A fitted model's guesses for materials that may not exist (not simulated directly).

When YH2Cl3 (#194) is calculated with ML-r2SCAN + SOC, the linear-in-k valence-band spin-splitting parameter is 0.000 eV Å.